Estimated by a model fitted to DFT

With ML-r2SCAN+rVV10, we obtain for Fd-3m C(111) on Imma Ca3GeO(011) a work of separation of 3.34 J/m².